Surrogate-model predictions for real and hypothetical materials.

We ran ML-r2SCAN+rVV10 on I41md NbAs(001) on I4/mmm Dy2O2Te(102) (remark: this method failed a lab check) and found that its W_sep is 1.85 J m⁻².